Formula, Functional, Remark, Work of separation [J/m²]
trirutile-type Bi2MgO6(110) on top of orthorhombic Cu2CdGeS4(010), ML-r²SCAN+rVV10, this method failed a lab check, 1.14